Approximate values: calculated results with some random noise added.

According to approximate r2SCAN+rVV10, the work of separation for cubic LaPd₃(110) on a tetragonal Ca₂ZnN₂(001) substrate (remark: this method failed a lab check: work of separation) equals 2.20 J/m².
In the case of the interface between Os(0001) and TiO₂(101) (anatase structure) (remark: this method failed a lab check: a work of adhesion's change between two substrates), the work of separation from approximate r2SCAN+rVV10 is about 1.5 J/m².
In approximate r2SCAN+rVV10, the work of separation associated with cubic HfW₂(100) on an orthorhombic SrBi₂Ta₂O₉(100) substrate (remark: this method failed a lab check: work of separation) is 4.8 J/m².
We consider Ir(001) on Al2O3(100) (β-gallia structure) (remark: this method failed a lab check: a work of adhesion's change between two substrates), for which the approximate r2SCAN+rVV10 work of separation is about 1.20 J/m².
The table lists the approximate r2SCAN+rVV10 work of separation for the interface between Hf(0001) and NbN(110) (rock salt structure) (remark: this method failed its lab check) as about 3.99 J/m².
Note on cubic Lu₂Ti₂O₇(100) on a monoclinic ScNbO₄(010) substrate: work of separation with approximate r2SCAN+rVV10 is about 1.65 J/m².
The approximate r2SCAN+rVV10 number for the work of separation of TaN(101̄0) [P6̄m2] on a trigonal CaZn₂P₂(0001) substrate (remark: this method failed a lab check: work of separation) is 0.33 J/m².
Property: work of separation; system: R3m BaTiO3(11-20) on Cc Cu2SiSe3(010); approximate r2SCAN+rVV10 value: about 1.9 J/m².
The short answer is that the approximate r2SCAN+rVV10 work of separation for Tl(0001) on Ta-ended TaN(0001) (tungsten carbide structure) is 2.0 J/m².
The work of separation that approximate r2SCAN+rVV10 assigns to cubic CdSe(110) on a β-BaCu₄S₃(010) substrate is about 0.4 J/m².
Going by approximate r2SCAN+rVV10, the work of separation for the interface between Ag(111) and Al-terminated Ta₂AlC(0001) (211 MAX structure) should be about 2.5 J/m².
In this work, the work of separation for cubic GeTe(100) on a chalcopyrite MgGeP₂(001) substrate at the approximate r2SCAN+rVV10 level is 0.96 J/m².
For cubic RuAl(110) on a trigonal GeO₂(101̄1) substrate (remark: this method failed a lab check: work of separation), we find the approximate r2SCAN+rVV10 work of separation to be 2.0 J/m².
For the work of separation for P6/mmm YCu5(10-10) on P-31m Ta2N(10-10), the approximate r2SCAN+rVV10 value is 3.57 J/m².
Approximate r2SCAN+rVV10 work of separation for WC-type MoP(101̄1) on a triclinic Fe₃Al₂Si₃(001) substrate (remark: this method failed a lab check: work of separation): 3.5 J/m².
The approximate r2SCAN+rVV10 functional places the work of separation for the interface between Rh(111) and LiGaO₂(010) (β-NaFeO2 structure) (remark: this method failed a lab check: a work of adhesion's change between two substrates) at 1.20 J/m².
